Calculated results with some random noise added

Crystal, Case, Functional, Remark, Result
ferroelectric orthorhombic HfO2, Mg in place of one Hf atom paired with a H_i interstitial, approximate HSE06, the host may rearrange around Mg_Hf–H_i(+2); a lower state of Mg_Hf–H_i(+2) may be missing; the host may rearrange around Mg_Hf(+1), pair binding energy at total charge +2 0.14 eV
wurtzite GaN, C_N-Mg_Ga complex, approximate HSE06, the host may rearrange around C_N(+3), "complex binding energy, C_N(+3) + Mg_Ga(0) + h⁺ → C_N–Mg_Ga(+4) 3.5 eV"
bulk hexagonal BN, Mg occupying one B site directly beside Mg at a site normally held by B, approximate HSE06, Mg_B–Mg_B can rearrange into a lower defect, binding energy of the 0 complex 3.09 eV
α-quartz SiO2, S-on-O substitution next to C occupying one O site, approximate HSE06, -, "complex binding energy, C_O(+1) + S_O(0) → C_O–S_O(+1) 2.37 eV"